## rhombohedral La2AsS [R-3m]
ML-r2SCAN+rVV10 results
unscreened plasma frequency: 4.27 eV

## orthorhombic ZrSi2(010)/tetragonal ZrO2(100) interface, coincidence cell 2
ML-r2SCAN+rVV10 with HSE06 band edges results
remark: this method failed a lab check
n-SBH: 1.16 eV

## a-Si0.54Al0.46OxNy (N/(N+O) = 0.32)
ML-r2SCAN meta-GGA results
remark: a learned potential made the glass
predicted bandgap with tail states: 3.56 eV

## monoclinic TiGa4O8 [C2/m], nitrogen on the oxygen site
ML-r2SCAN with HSE06 band edges results
remark: further charges may be stable
charge-state transition level (1-/0) referenced to the VBM: 1.59 eV

## Hf-ended SrHfO3(010) covered by Ga(010)
ML-r2SCAN+rVV10 results
remark: this method failed a lab check
work of separation: 0.95 J/m2

## monoclinic VAgO3 [Cm], hydrogen interstitial
ML-DD-RSH-CAM results
remark: further charges may be stable
charge-state transition level (0/1+) referenced to the VBM: 1.28 eV

## amorphous HfO2 covered by largely disordered La3Mo
ML-r2SCAN meta-GGA results
remark: a learned potential made the glass
unrelaxed Wad: 3.48 J/m2

## hexagonal CuS(0001) on top of orthorhombic Cu2CdSiS4(010)
ML-r2SCAN+rVV10 results
remark: this method failed a lab check
work of separation: 0.70 J/m2

## cubic ZnRhHfMg [F-43m]
ML-r2SCAN meta-GGA results
unscreened plasma frequency: 5.15 eV

## (116)-oriented tetragonal Tc2Co12SBr surface [I4/mmm]
ML-r2SCAN meta-GGA results
γ_surf: 1.16 J/m2

## CaSnF5 [R-3], at 300 K
ML-r2SCAN meta-GGA results
lattice thermal conductivity κl in the absence of isotopic disorder: 1.06 W m⁻¹ K⁻¹

## rhombohedral WBe3ZnN4 [R3m]
ML-r2SCAN meta-GGA results
predicted VBM–CBM gap: 1.32 eV

## monoclinic Nb2Se(100) on top of trigonal SrGeTeO6(11-20)
ML-r2SCAN+rVV10 results
remark: this method failed a lab check
work of separation: 2.48 J/m2

## monoclinic Ga8Y2O15 [C2]
ML-r2SCANh results
remark: without LO-TO splitting
top zone-centre optical mode: 807 cm-1

## bilayer NiTeO3
ML-r2SCAN+rVV10 results
remark: this method failed a lab check
work of separation: 0.451 J/m2

## hexagonal RhLaGe [P6_3mc], Rh–Ge exchange defect, charge: 0
ML-r2SCAN meta-GGA results
formation energy of a pair of neighbouring anti-site defects: 1.40 eV